Machine-learning estimates, not calculations

baddeleyite-type hafnia, Cu-Cu pair (Cu_i–Cu_i) / surrogate HSE06 (remark: shallow levels aren't counted) / (2−/0) level relative to the valence band maximum 5.13 eV
corundum (aluminum oxide), As-Cl pair (As_Al–Cl_O) / ML-predicted HSE06 (remark: shallow levels aren't counted) / (+/2+) level relative to the valence band maximum 3.31 eV
rutile GeO2 (P42/mnm), As on O's site next to Sn on Ge's site / ML-HSE06 (remark: shallow levels aren't counted) / (−/0) level relative to the valence band maximum 2.34 eV
hexagonal gallium nitride, Be-Fe pair (Be_i–Fe_i) / ML-predicted HSE06 (remark: shallow levels aren't counted) / (+/2+) level relative to the valence band maximum 3.08 eV
4H-SiC (P63mc), B on Si's site next to interstitial Cl / ML-HSE06 (remark: shallow levels aren't counted) / (0/+) level relative to the valence band maximum 0.03 eV
anatase TiO2 (I41/amd), Al on Ti's site next to interstitial Co / ML-HSE06 (remark: shallow levels aren't counted) / (2+/3+) level relative to the valence band maximum 0.57 eV
beta-Si3N4 (P63/m), Ca on Si's site next to Y on Si's site / estimated HSE06 (remark: shallow levels aren't counted) / (+/2+) level relative to the valence band maximum 0.04 eV
2H-molybdenum disulphide, F-Sn pair (F_S–Sn_Mo) / estimated HSE06 (remark: shallow levels aren't counted) / (−/0) level relative to the valence band maximum 0.26 eV
wurtzite zinc oxide (P63mc), vacancy-Cu pair (V_O–Cu_i) / surrogate HSE06 (remark: shallow levels aren't counted) / (+/3+) level relative to the valence band maximum 0.97 eV
cubic aluminum arsenide, Be-Cu pair (Be_i–Cu_i) / surrogate HSE06 (remark: shallow levels aren't counted) / (+/3+) level relative to the valence band maximum 0.62 eV
ceria (CeO2) (Fm-3m), Si on Ce's site next to W on Ce's site / surrogate HSE06 (remark: shallow levels aren't counted) / (2+/3+) level relative to the valence band maximum 0.6 eV
wurtzite AlN (P63mc), Se on N's site next to interstitial K / ML-estimated HSE06 (remark: shallow levels aren't counted) / (0/+) level relative to the valence band maximum 4.65 eV
Si2N2O (Cmc21), N on O's site next to Nb on Si's site / ML-HSE06 (remark: shallow levels aren't counted) / (0/+) level relative to the valence band maximum 0.81 eV
rutile tin dioxide, Ta-F pair (Ta_Sn–F_i) / ML-HSE06 (remark: shallow levels aren't counted) / (0/+) level relative to the valence band maximum 0.63 eV
CuAu-I ordered GaInAs2, vacancy-Cl pair (V_In–Cl_i), atomically ordered alloy / estimated HSE06 (remark: shallow levels aren't counted) / (−/0) level relative to the valence band maximum 0.3 eV
bixbyite indium(III) oxide, C-vacancy pair (C_O–V_In) / ML-predicted HSE06 (remark: shallow levels aren't counted) / (2+/3+) level relative to the valence band maximum 2.21 eV